Estimated by a model fitted to DFT

Formula & Symmetry & System & Method & Remark & Result \\
\hline
baddeleyite (ZrO2) & - & Y incorporated on the Zr sublattice complexed with W incorporated on the Zr sublattice & surrogate hybrid DFT (HSE06) & shallow levels aren't counted & (1−/0) charge transition level above the VBM 3.74 eV \\
hexagonal GaN & - & Be at an interstitial site complexed with Hf incorporated on the Ga sublattice & surrogate hybrid DFT (HSE06) & shallow levels aren't counted & (1+/3+) charge transition level above the VBM 2.84 eV \\
HfO2 & #29 & Si incorporated on the Hf sublattice complexed with S incorporated on the O sublattice & surrogate hybrid DFT (HSE06) & shallow levels aren't counted & (6+/8+) charge transition level above the VBM 0.5 eV \\
c-Si & - & K at an interstitial site complexed with F at an interstitial site & ML-estimated hybrid DFT (HSE06) & shallow levels aren't counted & (0/2+) charge transition level above the VBM 0.34 eV \\
α-Al2O3 & #167 & Cl at an interstitial site complexed with Na incorporated on the Al sublattice & estimated hybrid DFT (HSE06) & shallow levels aren't counted & (1+/2+) charge transition level above the VBM 0.38 eV \\
C & #227 & substitutional In impurity complexed with a substitutional Al impurity & estimated hybrid DFT (HSE06) & shallow levels aren't counted & (2−/1−) charge transition level above the VBM 4.81 eV \\
alpha-quartz SiO2 & P3221 & Ag on Si's site next to C on Si's site & surrogate hybrid DFT (HSE06) & shallow levels aren't counted & (3−/2−) charge transition level above the VBM 4.47 eV \\
4H-SiC & - & S incorporated on the C sublattice complexed with Br incorporated on the C sublattice & ML-predicted hybrid DFT (HSE06) & shallow levels aren't counted & (0/1+) charge transition level above the VBM 2.87 eV \\